All values below are estimates from a machine-learned model of what the named method would give, not calculations or measurements. Some random noise has been added.

For the dopant segregation energy (positive if the dopant prefers the semiconductor interior to every interface site) of a single Hf interstitial in the interfacial region of CoSi/Ge(111) (remark: an idealized interface), ML-r2SCAN yields -2.5 eV.
Q: What is the ML-r2SCAN segregation energy (best interface site versus semiconductor bulk, negative values favour pile-up) for substitutional B on the Si site at the interface between Pt (fcc) and SiGe(001) (remark: an idealized interface)? A: -0.3 eV.
The ML-r2SCAN value of the best-site segregation energy (interface minus semiconductor interior) for amorphous Sc0.6La0.4O1.5 on Si(001) with B occupying one Si site at the interface (remark: an idealized interface; a learned potential made the glass) is -0.4 eV.
The short answer is that the ML-r2SCAN segregation energy per dopant atom for the amorphous Ga2O3/Si(001) heterointerface hosting substitutional Ga (remark: an idealized interface; a learned potential made the glass) is 0.3 eV.
When an extra Ta atom between lattice sites in the interfacial region of amorphous Ga0.7La0.3O1.5/Si(001) (remark: an idealized interface; a learned potential made the glass) is treated with ML-r2SCAN, the dopant segregation energy (positive if the dopant prefers the semiconductor interior to every interface site) is about 0.5 eV.
Note that the ML-r2SCAN segregation energy (dopant energy at the best interface site minus that inside the semiconductor) for a single Sn atom replacing Si sitting between the V3Ge film and the Si(110) surface (remark: an idealized interface) is about -0.3 eV.
As for the Pd_i defect at the interface of MoSi2 on Ge(001) (remark: an idealized interface), the segregation energy with ML-r2SCAN comes out at -1.52 eV.
When the Nb4N5/Si(001) interface with a single Cl interstitial (remark: an idealized interface) is treated with ML-r2SCAN, the bulk-to-interface transfer energy (dopant energy at the best interface site minus that in the semiconductor) is about -3.7 eV.
For a system consisting of the Cu interstitial at the MoNi3/Ge(111) interface (remark: an idealized interface), the ML-r2SCAN minimum segregation energy (interface minus semiconductor interior, at the most favourable site) is -1.73 eV.
The predicted best-site segregation energy (interface minus semiconductor interior) for an extra Cr atom between lattice sites where ScB12 (relaxed from COD 1511397) meets Si(001) (remark: an idealized interface), using ML-r2SCAN, is -2.4 eV.
The ML-r2SCAN segregation energy (negative when the best interface site is more stable than a site inside the semiconductor) for the CaGe (CrB type)/Si(001) interface with an extra W atom between lattice sites (remark: an idealized interface) is -1.3 eV.
With ML-r2SCAN, the energy of segregation (dopant at the optimal interface site minus dopant in the semiconductor) for one Fe atom in an interstitial position at the interface of Ni3Ge on Ge(111) (remark: an idealized interface) is -2.3 eV.
The segregation energy per atom (most stable interface position minus a position inside the semiconductor) obtained with ML-r2SCAN for the Li_i defect at the interface that Si(001) forms with Lu5Si3 (relaxed from COD 7222809) (remark: an idealized interface) is -0.99 eV.
